Crystal; Symmetry; Method; Result
O6SScY; P-31c, #163; ML-r2SCAN; wavenumber of the highest-lying longitudinal polar phonon 913 1/cm
Zr2RhB; Cmcm; ML-r2SCAN; R(550 nm) 53.2 %